Neural-network predictions.

ML-r2SCAN+rVV10 predicts that glassy hafnium titanium lutetium yttrium oxide (Hf0.55Ti0.22Lu0.17Y0.06O1.885) (remark: a learned potential made the glass) has an E_form of -3.7 eV atom⁻¹.

ML-r²SCAN predicts that Li3Y6Mg5Zn8Pb3 (P-62m, No. 189) has a heat of formation of -0.4 eV atom⁻¹.

ML-r²SCAN gives BaTa2O6 (barium metatantalate) (P-31m, No. 162) a hole eff. mass of 1.7 m_e.

an ML model of a learned potential gives glassy S-Sb-Te (38 at.% Sb and 13 at.% Te, balance S) a density ρ of 4.5 g cm⁻³.

ML-r²SCAN gives Ni2GaAs (P2_1/c, No. 14) a plasma frequency of 4.0 eV.

ML-r²SCAN gives glassy zirconium titanium barium oxide (Zr0.54Ti0.32Ba0.14O1.86) (remark: a learned potential made the glass) a low-frequency dielectric constant of 22.

ML-r2SCAN+rVV10 predicts that InMo3Se3 (P6_3/m, No. 176) has a heat of formation of -0.5 eV atom⁻¹.

ML-r²SCAN gives a neutral Zn vacancy (V_Zn) in MgZnSn2As4 (I-4, No. 82) (Zn-rich) an E_f of 2.7 eV.

ML-r2SCAN with HSE06 band edges gives a N dopant on an O site (N_O) in Ba2MgGe2O7 (C2/c, No. 15) (under the most favorable growth conditions for the defect) (remark: further charges may be stable) an energy of defect formation with the Fermi level at the gap centre of 2.4 eV.

ML-r²SCAN predicts that Ni8Al (I4/mmm, No. 139) has a heat of formation of -0.2 eV atom⁻¹.

ML-r²SCAN predicts that KLiAl2TiSi3O12 (P2_1, No. 4) has an estimated E_gap of 4.6 eV.

ML-r2SCAN+rVV10 gives CdAl2Se4 (cadmium aluminum selenide) (I-4, No. 82) a hole eff. mass of 1.6 m_e.

ML-r²SCAN predicts that Rb3TaN2O6F6 (Pc) has an ion-clamped dielectric constant of 2.2.

ML-r²SCAN predicts that Yb in contact with GaAs(110) has an interface energy of -2.6 J/m2.

ML-HSE predicts that Mg3Ti2GaBiSe5S5 (P2_1, No. 4) has an estimated E_gap of 1.6 eV.

ML-r2SCAN, averaged at 300 K, over all directions predicts that eringaite (calcium scandium silicate) has an average hole effective mass of 4 m_e.

ML-HSE06 + SOC predicts that the junction between SiGe (Ge fraction 0.25) and InP, (110) orientation, at the in-plane lattice constant of Si (remark: this method failed a lab check) has a valence band offset ΔEv (positive if lower in InP) of 0.0 eV.

ML-r2SCAN with HSE06 band edges gives a F dopant on an O site (F_O) in CsScMo2O8 (cesium scandium double molybdate) (P-3m1, No. 164) (under the most favorable growth conditions for the defect) (remark: further charges may be stable) an energy of defect formation with the Fermi level at the gap centre of 0.1 eV.

ML-r2SCAN+rVV10 predicts that AuSn4(010) with a TiRe(100) overlayer (remark: this method failed a lab check) has a work per unit area to separate the interface into two free surfaces of 3.5 J/m2.

ML-HSE predicts that a H-on-O antisite defect (H_O) in GdO(OH) (gadolinium oxide hydroxide) (P2_1/m, No. 11) (remark: further charges may be stable) has an acceptor ionization energy (0/-1) of 4.5 eV.

an ML model of a learned potential gives amorphous S64La19Sr17 oxide a density ρ of 3.7 g cm⁻³.

ML-HSE predicts that the (111) surface of KMg3Pd(AsO4)3 (C2/c) (from the bulk band edges) has an ionization potential of 6.5 eV.

ML-HSE predicts that a F dopant on an O site (F_O) in LuVO4 (lutetium vanadate) (I4_1/a, No. 88) (remark: further charges may be stable) has a trap level Et − Ev (+1/0) of 2.4 eV.

ML-r2SCAN+rVV10 with HSE06 band edges gives a film of TmMg(110) on cubic ZnS(110) (remark: this method failed a lab check; 4f levels left out) a φBn of 0.8 eV.

ML-HSE predicts that the O self-interstitial (O_i) in RbH2PO4 (RDP) (P2_1/c, No. 14) (remark: further charges may be stable) has a trap level Et − Ev (+1/0) of 1.7 eV.

ML-r²SCAN predicts that AlAgAu13 (P3m1, No. 156) has a plasma frequency of 6.8 eV.

ML-r2SCAN+rVV10 gives Na(110) in contact with La-terminated La2SiO5(010) (remark: this method failed a lab check) a reversible work per unit area to separate the interface into two free surfaces of 0.6 J/m2.

ML-r²SCAN gives the (0001) surface of V2Cr2Al (R-3m, No. 166) a vacuum work function of 4.1 eV.

ML-r2SCAN+rVV10 with HSE06 band edges predicts that the ML PdSe2/MoSi2(110) interface (remark: this method failed a lab check) has a φBn of 0.8 eV.

ML-r²SCAN predicts that Mo/ZrO2 (remark: a learned potential made the glass) has an unrelaxed W_sep of 2.8 J/m2.

ML-r2SCAN+rVV10 predicts that glassy Sr-La-O (cation ratio Sr:La = 79:21) (remark: a learned potential made the glass) has a Young modulus of 54 GPa.

ML-HSE predicts that a Ti dopant on a Ta site (Ti_Ta) in Li5TaO5 (C2/m, No. 12) (remark: further charges may be stable) has an acceptor ionization energy (0/-1) of 1.0 eV.